Machine-learning estimates, not calculations

Formula; Theory; Remark; Work of separation [J/m²]
Al (111) grown on TaC (100); ML-r2SCAN+rVV10; -; 1.6
bcc W (100) grown on MgH2 (101); ML-r2SCAN+rVV10; this method failed a lab check: work of separation; 2.7
Fm-3m K2PtCl6(100) on R-3m BaTiF6(01-12); ML-r2SCAN+rVV10; -; 0.2
Hf5Al3N (10-10) grown on Ti3AlN (110); ML-r2SCAN+rVV10; -; 3.7
Ru7B3 (0001) grown on Rh (111); ML-r2SCAN+rVV10; -; 4.9
Fm-3m Rh(110) on I4mm BaSrTi2O6(100) [perovskite (110)]; ML-r2SCAN+rVV10; this method failed a lab check: work of separation; 1.7
DyNiSb (110) grown on LaGaO3 (100); ML-r2SCAN+rVV10; -; 1.6
HgPo (100) grown on ScAlCO (01-12); ML-r2SCAN+rVV10; this method failed a lab check: work of separation; 1
La2TiO5 (100) grown on YPtSb (110); ML-r2SCAN+rVV10; -; 1.3
R-3m MoB2(10-14) on Fm-3m Li3Sb(111); ML-r2SCAN+rVV10; this method failed a lab check: work of separation; 1.5
Pm-3m TiRe(110) on I41/amd Sn(110); ML-r2SCAN+rVV10; -; 3.1
P6/mmm ZrB2(0001) on Fm-3m Li2Se(111); ML-r2SCAN+rVV10; this method failed a lab check: work of separation; 0.9